Estimates, from a fitted model

Columns: ML-estimated band gap [eV]; ML-estimated bulk modulus [GPa]; ML-estimated melting temperature T_m [K]; ML-estimated thermal conductivity [W/(m K)]
Ba0.94HfZn0.06N2 2.14 106 2075 3.44
Ba0.06GeCu0.5S4Pb1.69 1.62 38.8 1050 0.56
V1.9Mo0.1O3 0.54 195 2062 5.7
Ti0.78V0.22O2 1.56 190 1921 3.28
As0.22P0.78 0.36 30.4 899 10.4
GeH5CI2.35Br0.65N2 2.06 11.0 530 1.22
La4Ge3Se6O6 2.46 63 1381 1.53
La0.03Cd0.97SiO3 (Pnma) 4.65 146 1565 3.67
IrSnSe3 (Pnma) 0.84 57 1240 3.62
TlH3Se2O6 4.26 22.2 554 1.02
Cs2SnI5.8Cl0.2 1.30 10.3 721 0.395
Ag2SrZrS3.2O0.8 2.01 56 1370 0.62
Sr0.1Pb0.9Se 0.43 51 1317 1.03
PbLa2S5 1.70 61 1567 1.13
Ba3As3IO10 4.12 57 1436 1.69
KSi2As3 1.34 28.9 1083 4.74